Estimated by a model fitted to DFT

When the nearest-neighbour configuration of a single Mo atom replacing Hf and the Sn-on-Hf substitution in monoclinic HfO2 is calculated with estimated HSE06 (remark: shallow levels aren't counted), the transition level above valence band (0/-2) is 4.49 eV.

When Sr replacing a Zr atom next to a vacant Zr site in monoclinic ZrO2 (P21/c) is calculated with ML-estimated HSE06 (remark: shallow levels aren't counted), the position of the -4/-6 level above the VBM is 2.79 eV.

When Ag occupying one In site adjacent to the Nb-on-Zn substitution in InGaZnO4 (P2/m) (an ordered alloy) is calculated with surrogate HSE06 (remark: shallow levels aren't counted), the E(+2/+1) − E_VBM is 0.53 eV.

We ran estimated HSE06 on the first-neighbour pair formed by the Br_N substitutional defect and Cd substituting for Al in wurtzite AlN and found that its defect-pair binding energy for Br_N(0) + Cd_Al(-1) → Br_N–Cd_Al(-1) is 0.54 eV.

When a Na atom occupying a Si site paired with a Nb atom occupying a Si site in sinoite (Si2N2O) is calculated with estimated HSE06 (remark: shallow levels aren't counted), the E(-1/-2) − E_VBM is 2.53 eV.

We ran ML-estimated DFT-HSE06 on the complex formed by substitutional vanadium on the silicon site and substitutional manganese on the carbon site in 4H-SiC (remark: shallow levels aren't counted) and found that its ε(+2/+3) − Ev is 0.14 eV.

When Ti on Ga's site next to interstitial vanadium (V, which isn't a vacancy) in wurtzite GaN (P63mc) is calculated with estimated hybrid DFT (HSE06), the binding energy (positive if they attract) (between neutral defects) is 1 eV.

We ran estimated HSE06 on cadmium replacing a gallium atom paired with interstitial hydrogen in β-Ga2O3 and found that its complex binding energy with E_F at mid-gap is 0.69 eV.